Estimates, from a fitted model

For each compound: ML-estimated energy gap [eV]; ML-estimated Debye temperature [K]
cubic magnesium cadmium oxide (Mg0.75Cd0.25O) [#225], 4.6, 639
BCa3O3P, 3.2, 496
GaN0.96Sb0.04, 2.4, 600
Lu5Re0.6Cl1.4O12, 2.6, 322
Ti2Cd2GeSiO10, 3.5, 470
Ag12Ge4S13, 2.0, 164
Ca0.4La1.25Ba1.35Sn0.6Cu2.4O7.1, 1.7, 396
Na2In2SiS5.98O0.02, 3.3, 228